Surrogate-model predictions:

## Cu₂HgGeS₄(103)/cubic CdS(110) interface
ML-r2SCAN+rVV10 results
shortest nearest-neighbour distance across the interface: 2.2 Å

## I-4 Hg2GeSe4(001) on I-42d CuBS2(101)
ML-r2SCAN+rVV10 results
shortest nearest-neighbour distance across the interface: 2.3 Å

## AlN(112̄0)/tetragonal PbTiO₃(100) interface
ML-r2SCAN+rVV10 results
shortest nearest-neighbour distance across the interface: 1.8 Å

## Ta₂C(0001)/HfSe₂(0001) interface
ML-r2SCAN+rVV10 results
shortest nearest-neighbour distance across the interface: 2.6 Å

## KH(100)/monoclinic ZrO₂(111̄) interface
ML-r2SCAN+rVV10 results
shortest nearest-neighbour distance across the interface: 2.1 Å

## Cmcm ScSi(010) on Pnma GdGaO3(100)
ML-r2SCAN+rVV10 results
shortest nearest-neighbour distance across the interface: 2.0 Å

## KO(110)/ZrSe₃(001) interface
ML-r2SCAN+rVV10 results
shortest nearest-neighbour distance across the interface: 3.3 Å

## Fd-3m LaMg2(110) on P63/mmc Ru(0001)
ML-r2SCAN+rVV10 results
shortest nearest-neighbour distance across the interface: 2.6 Å

## MgSc₂S₄(100)/MgF₂(101) interface
ML-r2SCAN+rVV10 results
shortest nearest-neighbour distance across the interface: 2.0 Å

## P42/mnm MnO2(110) on Fd-3m Ge(110), fit 4
ML-r2SCAN+rVV10 results
shortest nearest-neighbour distance across the interface: 1.8 Å

## Pm-3m Fe4N(110) on Pnma Ca3SiO(100)
ML-r2SCAN+rVV10 results
shortest nearest-neighbour distance across the interface: 2.3 Å

## SiC₂N₄(100)/Fe₃Al(110) interface
ML-r2SCAN+rVV10 results
shortest nearest-neighbour distance across the interface: 1.9 Å

## Yb₃Si₅(101̄1)/monoclinic Al₂O₃(100) interface
ML-r2SCAN+rVV10 results
shortest nearest-neighbour distance across the interface: 2.4 Å

## LaOCl(001)/InPS₄(100) interface
ML-r2SCAN+rVV10 results
shortest nearest-neighbour distance across the interface: 3.2 Å

## Fm-3m SnTe(100) on P3121 BiPO4(10-10)
ML-r2SCAN+rVV10 results
shortest nearest-neighbour distance across the interface: 2.2 Å

## RbF(100)/ScTaO₄(110) interface, lattice match 2
ML-r2SCAN+rVV10 results
shortest nearest-neighbour distance across the interface: 2.0 Å

## R-3m PtCoO2(01-12) on Pnma CoB(210)
ML-r2SCAN+rVV10 results
shortest nearest-neighbour distance across the interface: 1.5 Å

## Pm-3m ScAl3(111) on P213 RuSi(110)
ML-r2SCAN+rVV10 results
shortest nearest-neighbour distance across the interface: 2.4 Å

## Fm-3m TiN(100) on I-42d ZnCN2(110), fit 2
ML-r2SCAN+rVV10 results
shortest nearest-neighbour distance across the interface: 2.1 Å

## Sc₂O₃(100)/La₂Sn₂O₇(100) interface
ML-r2SCAN+rVV10 results
shortest nearest-neighbour distance across the interface: 2.0 Å

## Ti₃AlC₂(0001)/SrWO₄(112) interface
ML-r2SCAN+rVV10 results
shortest nearest-neighbour distance across the interface: 2.0 Å

## MoP(101̄0)/B₁₃C₂(0001) interface
ML-r2SCAN+rVV10 results
shortest nearest-neighbour distance across the interface: 1.9 Å

## SrTiN₂(001)/GaAs(100) interface
ML-r2SCAN+rVV10 results
shortest nearest-neighbour distance across the interface: 1.9 Å

## Ti₃AlN(111)/V₃B₂(201) interface
ML-r2SCAN+rVV10 results
shortest nearest-neighbour distance across the interface: 2.1 Å

## HgCdTe₂(100) [zincblende (110)]/Cu₃NbSe₄(100) interface
ML-r2SCAN+rVV10 results
shortest nearest-neighbour distance across the interface: 2.5 Å

## Pnma NiSi(001) on P4/nmm BiOBr(001)
ML-r2SCAN+rVV10 results
shortest nearest-neighbour distance across the interface: 2.6 Å

## ZrNi₃(101̄0)/AgInTe₂(001) interface
ML-r2SCAN+rVV10 results
shortest nearest-neighbour distance across the interface: 2.4 Å

## RbH(100)/Si₃Ge(112) [diamond structure (110)] interface
ML-r2SCAN+rVV10 results
shortest nearest-neighbour distance across the interface: 1.5 Å

## SrCl₂(110)/MgSc₂S₄(100) interface
ML-r2SCAN+rVV10 results
shortest nearest-neighbour distance across the interface: 2.5 Å

## InGaSb₂(112) [zincblende (110)]/ThRh₃(110) interface
ML-r2SCAN+rVV10 results
shortest nearest-neighbour distance across the interface: 2.4 Å

## Ca₃AsN(100)/Pd₂₀Te₇(112̄0) interface
ML-r2SCAN+rVV10 results
shortest nearest-neighbour distance across the interface: 2.0 Å

## BaSb₂O₆(101̄2)/Cu(110) interface, lattice match 4
ML-r2SCAN+rVV10 results
shortest nearest-neighbour distance across the interface: 1.9 Å